Compound & Symmetry & Case & Theory & Remark & Result \\
\hline
a-C-H-N-Si (15 at.% H, 9 at.% N and 8 at.% Si, balance C, 2.733 g/cm3) & - & - & ML-r²SCAN+rVV10 & a learned potential made the glass & Young's modulus (Y) 359 GPa \\
fcc Rh & - & dilute-limit W incorporation & ML-r²SCAN & - & ΔH_sol (elemental solute reference) -1.1 eV \\
BaCrZn2 & Cmce & - & ML-r²SCAN & - & ΔE_f -0.1 eV/atom \\
Ca2ZnP2 & Cmc21 & - & ML-HSE06 & - & ε_inf 8 \\